Surrogate-model predictions

monoclinic HfO2 (P21/c), N on O's site next to interstitial Be | ML-predicted HSE06 | binding energy when E_F lies at the host's own trapped hole's level: -1.65 eV
α-Al2O3, K_i interstitial beside Mg replacing an Al atom | surrogate HSE06 | binding energy with pair and constituents neutral: 8 eV
4H-SiC, N on C's site next to interstitial Cl | ML-predicted HSE06 | binding energy with the Fermi level at mid-gap: -0.26 eV